Surrogate-model predictions

compound, symmetry, case, functional, remark, result
monoclinic ZrO₂, -, Ba–Cl defect pair (BaZr–ClO), estimated HSE, shallow levels aren't counted, trap level E_t − E_v (3+/+) 0.75 eV
wurtzite AlN, -, Fe–Ti defect pair (FeAl–TiAl), surrogate HSE, shallow levels aren't counted, trap level E_t − E_v (0/-) 4.06 eV
Si-I, -, Pd–Pd defect pair (PdSi–PdSi), surrogate HSE, shallow levels aren't counted, trap level E_t − E_v (0/-) 0.88 eV
2H-MoS₂, P6₃/mmc, Ge–W defect pair (GeMo–WMo), ML-estimated HSE, shallow levels aren't counted, trap level E_t − E_v (-/2-) 0.82 eV
wurtzite ZnO, P63mc, Ga on Zn's site next to interstitial N, surrogate HSE, shallow levels aren't counted, trap level E_t − E_v (2+/+) 0.38 eV
beta-Ga₂O₃, -, Ca–Cl defect pair (Ca_Ga–Clᵢ), surrogate HSE, shallow levels aren't counted, trap level E_t − E_v (+/0) 0.57 eV
β-Si₃N₄, -, Al–Sr defect pair (AlSi–SrSi), ML-predicted HSE, shallow levels aren't counted, trap level E_t − E_v (-/2-) 2.17 eV
CuAu-type In₀.₅Ga₀.₅As, -, "Ge–S defect pair (GeIn–SAs), ordered alloy phase", surrogate HSE, shallow levels aren't counted, trap level E_t − E_v (2+/0) 0.47 eV